Approximate values: calculated results with some random noise added.

Evaluating the E(impurity at interface) − E(impurity in bulk Ge) for substitutional P on Ge or Si sites at the Ge/Si(111) interface (1.95×10¹⁴ atoms/cm²) with approximate DFT-r2SCAN gives -0.32 eV.
For boron occupying Ge or Si lattice sites at the interface of Si₀.₇₅Ge₀.₂₅ on (001)-oriented silicon (0.84×10¹⁴ atoms/cm²) (remark: the alloy is an ordered stand-in), the energy to transfer the dopant from the Si₀.₇₅Ge₀.₂₅ interior to the interface at the approximate DFT-r2SCAN level of theory is 0.12 eV.
The energy to transfer the dopant from the GaAs interior to the interface obtained with approximate DFT-HSE06 for C in place of As at the interface of Al0.25Ga0.75As on GaAs(001) (1.56×10¹⁴ per cm²) is -0.16 eV.
Checked the approximate DFT-r2SCAN energy to transfer the dopant from the GaN interior to the interface for In in place of Al or Ga at the interface of AlN on GaN(0001) (0.71×10¹⁴ per cm²) and got -0.18 eV.
For the Ge/Si(110) heterojunction with Cl incorporated interstitially at the interface (0.8×10¹⁴ atoms/cm²) (remark: another sort of site lies lower), the E(impurity at interface) − E(impurity in bulk Si) expected from approximate DFT-r2SCAN is -0.3 eV.
Approximate DFT-r2SCAN E(impurity at interface) − E(impurity in bulk Si) for tellurium occupying Ge or Si lattice sites at the interface of Si₀.₇₅Ge₀.₂₅ on (001)-oriented silicon (0.84×10¹⁴ atoms/cm²) (remark: the alloy is an ordered stand-in): about 0.01 eV.
[approximate DFT-HSE06] The energy to transfer the dopant from the Al₀.₂₅Ga₀.₇₅N interior to the interface for oxygen occupying the nitrogen site at the boundary between the Al₀.₂₅Ga₀.₇₅N layer and the underlying GaN(0001) (2.85×10¹⁴ atoms/cm²) is 0.1 eV.
For Cu as an interstitial at the interface of In0.5Ga0.5P on GaAs(001) (0.78×10¹⁴ per cm²), approximate DFT-r2SCAN gives the energy to transfer the dopant from the GaAs interior to the interface as about -0.2 eV.
Within approximate DFT-r2SCAN, the energy to transfer the dopant from the Si₀.₇₅Ge₀.₂₅ interior to the interface for Mg in place of Ge or Si at the interface of Si0.75Ge0.25 on Si(110) (1.19×10¹⁴ per cm²) (remark: another sort of site lies lower; the alloy is an ordered stand-in) comes to 0.0 eV.
The table lists the approximate DFT-r2SCAN energy to transfer the dopant from the GaAs interior to the interface for bismuth occupying the arsenic site at the boundary between the Al₀.₅Ga₀.₅As layer and the underlying GaAs(001) (1.56×10¹⁴ atoms/cm²) as about 0.04 eV.
Here the E(impurity at interface) − E(impurity in bulk Si) for substitutional Bi on Ge or Si sites at the Ge/Si(111) interface (1.95×10¹⁴ atoms/cm²) is given by approximate DFT-r2SCAN as 0.1 eV.
The short answer is that the approximate DFT-r2SCAN energy to transfer the dopant from the Si₀.₇₅Ge₀.₂₅ interior to the interface for the chlorine interstitial defect at the interface formed by Si₀.₇₅Ge₀.₂₅ on the (001) face of silicon (1.69×10¹⁴ atoms/cm²) (remark: the alloy is an ordered stand-in) is about 0.05 eV.
The approximate DFT-r2SCAN number for the energy to transfer the dopant from the In₀.₂₅Ga₀.₇₅N interior to the interface of H_i at the In₀.₂₅Ga₀.₇₅N/GaN(0001) heterointerface (2.85×10¹⁴ atoms/cm²) is about -0.1 eV.
For tellurium occupying Ge or Si lattice sites at the interface of Si₀.₅Ge₀.₅ on (110)-oriented silicon (0.6×10¹⁴ atoms/cm²) (remark: the alloy is an ordered stand-in), the E(impurity at interface) − E(impurity in bulk Si) expected from approximate DFT-r2SCAN is 0.0 eV.
When oxygen occupying the nitrogen site at the boundary between the AlN layer and the underlying GaN(0001) (0.71×10¹⁴ atoms/cm²) is treated with approximate DFT-r2SCAN, the energy to transfer the dopant from the GaN interior to the interface is about 0.3 eV.
